At the ML-r²SCAN level, the (110) surface of YCd3Fe18Co3Cu15 (space group Immm) shows a work function of 4.2 eV.

According to ML-r2SCAN with HSE06 band edges, a copper-on-aluminum antisite in AgCuAl$_{2}$Se$_{4}$ (space group I-42m) (remark: further charges may be stable) has a transition level above valence band (0/-1) of 0.5 eV.

At the ML-r2SCAN+rVV10 level, amorphous Sb80Sn20 oxide (remark: a learned potential made the glass) shows a formation energy of -1.5 eV/atom.

At the ML-r²SCAN level, crystalline Ru$_{3}$Ta on top of HfO$_{2}$ (remark: a learned potential made the glass) shows a unrelaxed work of separation of 2.6 J/m².

At the ML model of a learned potential level, non-crystalline Sc$_{0.68}$Al$_{0.18}$Si$_{0.14}$O$_{x}$ shows a density of 3.5 g/cm³.

At the ML-r²SCAN level, Ba3In2Sn4 (space group C2/m) shows a shear modulus of 21 GPa.

According to ML-r²SCAN, the Ni$_{2}$Ga$_{3}$/3C-SiC(110) interface has an interface energy of 2.4 J/m².

At the ML-r²SCAN level, YNi on Si(001), with segregated Se shows an interface energy of -1.0 J/m².

According to ML-r²SCAN, ScNiGa2 on Si(001) has an interface energy of 0.7 J/m².

According to ML-r2SCAN+rVV10, cubic CdTe(110) covered by α2-Ti$_{3}$Al(0001), coincidence cell 2 (remark: this method failed a lab check) has a work of separation of 1.8 J/m².

At the ML-r²SCAN level, Ba$_{2}$La$_{3}$Ti$_{3}$TaO$_{15}$ (space group P3c1) shows a hole mass of 4 m_e.

At the ML-r2SCAN+rVV10 level, a two-layer Ta$_{2}$CuF$_{12}$ slab (remark: this method failed a lab check) shows a work of separation of 0.29 J/m².

At the ML-r2SCAN+rVV10 with HSE06 band edges level, WC-type MoP(0001)/orthorhombic SrSi$_{6}$N$_{8}$(100) (remark: this method failed a lab check) shows an electron barrier of 1.9 eV.

According to ML-r2SCAN with hybrid band edges, the GaSb/Sr$_{0.7}$Ge$_{0.3}$O$_{1.3}$ interface (remark: a learned potential made the glass; this method failed a lab check) has an electron barrier of 1.6 eV.

At the ML-RPBE level, the (212) surface plane of CaBiSiS$_{4}$ (space group P4/nnc) shows an adsorption energy of N by RPBE of 1.6 eV.

At the ML-r²SCAN level, NaCuSc$_{2}$ (space group Cmcm) shows a bulk modulus of 35 GPa.

At the ML-r²SCAN level, the (100) surface plane of NbCrB (space group Pnma) shows an adsorption energy of S by r2SCAN of -3.5 eV.

At the ML-r2SCAN+rVV10 level, Tl$_{2}$SiTe$_{2}$S (space group P2$_{1}$/c) shows a bulk modulus of 20 GPa.

According to ML-r²SCAN, the (100) surface plane of AlAsO$_{4}$ (space group Cmcm) (from the bulk band edges) has an ionization energy of 9.1 eV.

According to ML-r2SCAN+rVV10, non-crystalline Hf$_{0.63}$Ta$_{0.28}$Si$_{0.09}$O$_{x}$ (remark: a learned potential made the glass) has a Young's modulus of 123 GPa.

At the ML-r²SCAN level, a neutral nitrogen vacancy defect in MgTiVN$_{3}$ (space group R-3m) (in the nitrogen-rich limit) shows a defect formation energy of 2.1 eV.

According to ML-r²SCAN, Ti(AsO$_{4}$)H (space group C2/c) has a static permittivity of 18.

At the ML-r²SCAN level, the (001) surface plane of V$_{2}$Sb$_{24}$O$_{41}$ (space group P1) shows an ionization energy of 5.4 eV.

According to ML-DD-RSH-CAM, chlorine at the oxygen position in RbNa$_{2}$BO$_{3}$ (space group Pmmn) (remark: further charges may be stable) has a transition level above valence band (0/-1) of 6.5 eV.